Estimates from a network trained on simulations for real and hypothetical materials (not simulated directly).

Task: estimate the ML-HSE06 result for Y5Pu4Bi6Ir5O40 (space group C2/m).
Answer: hole mass 2.74 m_e

Task: estimate the ML-r2SCAN with HSE06 band edges result for a chlorine substitutional on oxygen in monoclinic CaBeB2O5 (space group P2_1/c) (remark: further charges may be stable).
Answer: transition level above valence band (0/-1) 5.30 eV